Estimates for ideal, clean interfaces

GeSe(100) (Pnma)/NaCl(100) (Fm-3m) interface
functional: estimated r²SCAN+rVV10
work of separation: 0.24 J/m²

Cu2GeTe3(101) (Imm2)/YGa2(11-20) (P6/mmm) interface
functional: estimated r²SCAN+rVV10
work of separation: 1.69 J/m²

Pd5B2(100) (C2/c)/Ca2Al2O5(010) (Ima2) interface
functional: estimated r²SCAN+rVV10
remark: this method failed a lab check: work of separation
work of separation: 1.36 J/m²

Nb(111) (Im-3m)/ZrPtGe(001) (Pnma) interface
functional: estimated r²SCAN+rVV10
work of separation: 4.49 J/m²

RbO(011) (Immm)/InGaP2(112) (P-4m2) [zincblende (110)] interface
functional: estimated r²SCAN+rVV10
work of separation: 0.3 J/m²

P-62m SrAs(10-10) on Fm-3m KI(110)
functional: estimated r²SCAN+rVV10
work of separation: 0.53 J/m²

PdAs2(100) (Pa-3)/Ag(100) (Fm-3m) interface
functional: estimated r²SCAN+rVV10
work of separation: 1.72 J/m²

PdGa(100) (P213)/B(01-12) (R-3m) interface
functional: estimated r²SCAN+rVV10
remark: this method failed a lab check: work of separation
work of separation: 3.12 J/m²

ScS(100) (Fm-3m)/Mg4Ta2O9(0001) (P-3c1) interface
functional: estimated r²SCAN+rVV10
remark: this method failed a lab check: work of separation
work of separation: 0.55 J/m²

Cu2HgSiTe4(110) (I-42m)/AgAlTe2(110) (I-42d) interface
functional: estimated r²SCAN+rVV10
work of separation: 0.64 J/m²

P21212 Pd7Se4(010) on Pm-3m MgPd(110)
functional: estimated r²SCAN+rVV10
work of separation: 2.13 J/m²

Al3Sc(111)/corundum-structured In2O3(11−20)
functional: estimated r²SCAN+rVV10
remark: this method failed a lab check: a work of adhesion's change between two substrates
work of separation: 2.31 J/m²

CuMnAs(100) (P4/nmm)/ScS(100) (Fm-3m) interface
functional: estimated r²SCAN+rVV10
work of separation: 1.27 J/m²

RuO2(101) (P42/mnm)/ZrNi3(0001) (P63/mmc) interface
functional: estimated r²SCAN+rVV10
work of separation: 3.52 J/m²

PaAs2(001) (P4/nmm)/W(111) (Im-3m) interface
functional: estimated r²SCAN+rVV10
work of separation: 2.79 J/m²

Ca(001) on AlF3(11−20) (rhombohedral trifluoride structure)
functional: estimated r²SCAN+rVV10
remark: this method failed a lab check: a work of adhesion's change between two substrates
work of separation: 0.7 J/m²

RuB2(110) (Pmmn)/BaNb7O9(001) (P4/mmm) interface
functional: estimated r²SCAN+rVV10
work of separation: 1.36 J/m²

Pm-3m YZn(111) on P63/mmc Mg(0001)
functional: estimated r²SCAN+rVV10
work of separation: 2.03 J/m²

Co2FeAl(110) (Fm-3m)/Al(100) (Fm-3m) interface
functional: estimated r²SCAN+rVV10
work of separation: 3.65 J/m²

RuAl(100) (Pm-3m)/LaZn5(10-10) (P6/mmm) interface
functional: estimated r²SCAN+rVV10
work of separation: 4.33 J/m²

P63/mmc Mg(10-10) on P213 CoSi(111)
functional: estimated r²SCAN+rVV10
work of separation: 2.72 J/m²

YbHg(110) (Pm-3m)/PbTiO3(100) (Pm-3m) interface
functional: estimated r²SCAN+rVV10
remark: this method failed a lab check: work of separation
work of separation: 1.97 J/m²

SrTl(111) (Pm-3m)/Nb2O5(100) (C2/c) interface
functional: estimated r²SCAN+rVV10
remark: this method failed a lab check: work of separation
work of separation: 1.58 J/m²

Sc3InN(110) (Pm-3m)/TmNiSb(110) (F-43m) interface
functional: estimated r²SCAN+rVV10
remark: this method failed a lab check: work of separation
work of separation: 2.48 J/m²

HfH2(112) (I4/mmm)/SiO2(101) (P41212) interface
functional: estimated r²SCAN+rVV10
remark: this method failed a lab check: work of separation
work of separation: 2.48 J/m²

HoMg(110) (Pm-3m)/Ti3B4(001) (Immm) interface
functional: estimated r²SCAN+rVV10
work of separation: 2.43 J/m²

BaPd(010) (Cmcm)/CaZnF4(112) (I41/a) interface
functional: estimated r²SCAN+rVV10
remark: this method failed a lab check: work of separation
work of separation: 0.92 J/m²

Tm2O3(110) (Ia-3)/HfO2(100) (P42/nmc) interface
functional: estimated r²SCAN+rVV10
work of separation: 3.03 J/m²

Cu2SnTe3(101) (Imm2)/MnPt(110) (P4/mmm) interface
functional: estimated r²SCAN+rVV10
work of separation: 1.83 J/m²

Ti(0001)/GaN(10−10)
functional: estimated r²SCAN+rVV10
remark: this method failed its lab check
work of separation: 3.37 J/m²

PrB6(111) (Pm-3m)/ErMg(111) (Pm-3m) interface
functional: estimated r²SCAN+rVV10
work of separation: 2.34 J/m²

R-3m LiRhO2(10-14) on I-42d AgInS2(110)
functional: estimated r²SCAN+rVV10
work of separation: 1.24 J/m²